# Machine-learning estimates for real and hypothetical materials (not calculations)

1. BeIrF6 (P-31c): ML-r2SCAN shear modulus G 23.7 GPa